Properties predicted by machine learning for possibly hypothetical materials:

* tetragonal tantalum dioxide (101) on orthorhombic palladium diselenide (001): ML-r²SCAN+rVV10 with HSE06 band edges (remark: this method failed a lab check) electron barrier 0.29 eV
* CuMnNiPd (space group I$\bar{4}$m2, #119): ML-r2SCAN meta-GGA shear modulus 63 GPa
* Im-3m V(100) on I-42m V3S(110): ML-r²SCAN+rVV10 (remark: this method failed a lab check) work of separation 4.80 J/m²
* Ca-terminated calcium titanate (010)–cobalt aluminide (110) interface: ML-r²SCAN+rVV10 (remark: this method failed a lab check) work of separation 1.08 J/m²
* As$_{4}$BeSi$_{2}$Zn (space group R32, #155): ML-r²SCANh static dielectric constant 12.2
* Al$_{2}$N$_{4}$SiSn (010) surface (space group Pmn2$_{1}$, #31): ML-r2SCAN meta-GGA ionization energy 4.93 eV
* ordered InAs$_{0.25}$P$_{0.75}$ (10$\bar{1}$3) surface (space group P6$_{3}$mc, #186): ML-r²SCAN+rVV10 surface energy 0.85 J/m²
* tetragonal BaNb$_{7}$O$_{9}$(001)/orthorhombic barium metaniobate (001) interface: ML-r²SCAN+rVV10 (remark: this method failed a lab check) work of separation 1.55 J/m²
* Ag2PdCl4 (space group Pbca): ML-r²SCAN+rVV10 electron effective mass 2.9 electron masses
* S$_{4}$Zr$_{3}$ (111) surface (space group Cmmm, #65): ML-r2SCAN meta-GGA work function 3.67 eV
* amorphous Si$_{22.7}$Ti$_{6}$Zr$_{4.7}$O$_{66.7}$: ML-r2SCAN meta-GGA (remark: a learned potential made the glass) static dielectric constant 6.55
* Li$_{3}$OSb (100) surface (space group Pm$\bar{3}$m, #221): ML-DFT (PBEsol) surface energy 0.50 J/m²
* PtRbSi (space group F$\bar{4}$3m, #216): ML-r2SCAN meta-GGA plasma frequency 5.05 eV
* Pt$_{3}$Rh$_{2}$Zn$_{3}$ (21$\bar{1}$) surface (space group P2/m, #10): ML-r2SCAN meta-GGA work function 5.04 eV
* ordered W$_{0.25}$Mo$_{0.75}$Ga (space group Amm2, #38): ML-r2SCAN meta-GGA plasma frequency 3.29 eV
* 1L platinum diselenide contacted by zinc(0001): ML-r²SCAN+rVV10 with HSE06 band edges (remark: this method failed a lab check) electron barrier 0.61 eV
* 1L palladium diselenide contacted by aluminum(110): ML-r²SCAN+rVV10 unrelaxed work of separation 1.99 J/m²
* CaCo$_{2}$Cr$_{3}$Pt$_{10}$ (space group P4/mmm, #123): ML-r2SCAN meta-GGA shear modulus 88 GPa
* C$_{24}$Nb$_{4}$Y$_{15}$Zr$_{5}$ (510) surface (space group C2/m, #12): ML-RPBE adsorption energy of CO by RPBE -2.11 eV
* In6GaSnO12 (space group Cmcm): ML-r2SCAN meta-GGA bulk modulus 165 GPa
* CaO$_{5}$Sc$_{2}$Sr (space group P2$_{1}$/m, #11): ML-r2SCAN meta-GGA (remark: without LO-TO splitting) highest zone-center phonon 682 cm⁻¹
* O$_{6}$Sc$_{2}$W (space group C2/c, #15): ML-r2SCAN meta-GGA hole mass 2.51 m_e
* amorphous Si$_{20.7}$Al$_{13.5}$La$_{8}$O$_{26}$N$_{31.8}$: ML-r2SCAN meta-GGA (remark: a learned potential made the glass) static dielectric constant 12.3
* amorphous Al$_{30.7}$Si$_{4.2}$P$_{3}$O$_{62}$: ML-r2SCAN meta-GGA (remark: a learned potential made the glass) static dielectric constant 7.37
* amorphous Hf$_{18.5}$Mg$_{8.7}$Si$_{5.4}$Ti$_{3.6}$O$_{63.8}$: ML-r²SCAN+rVV10 (remark: a learned potential made the glass) density 6.69 g/cm³
* Ni$_{7}$Zr$_{2}$ (space group C2/m, #12): ML-r2SCAN meta-GGA phonon-limited resistivity at 300 K 26.2 μΩ cm
* amorphous La88Si12 oxynitride with 29% N: ML-r2SCAN meta-GGA (remark: a learned potential made the glass) static dielectric constant 27.0
* GaRh$_{2}$Sn (space group Fm$\bar{3}$m, #225): ML-DFT (PBEsol) phonon-limited resistivity at 300 K 22.9 μΩ cm
* LaCuGeC (space group R-3m), neutral C vacancy, C-rich: ML-r2SCAN meta-GGA formation energy 1.26 eV
* amorphous Ba$_{23.3}$Si$_{19.8}$O$_{45}$N$_{12}$: ML-r²SCAN+rVV10 (remark: a learned potential made the glass) density 4.54 g/cm³
* Ag$_{2}$O$_{4}$Sc (space group C2/c, #15): ML-r²SCAN and HSE06 electronic permittivity 7.87
* ZnSTe (Te content 68.75%)/Al$_{0.125}$Ga$_{0.875}$As$_{0.8125}$Sb$_{0.1875}$ heterostructure on GaAs(110): ML-HSE06 with spin–orbit coupling (remark: this method failed a lab check) electron barrier from the first layer into the second -0.24 eV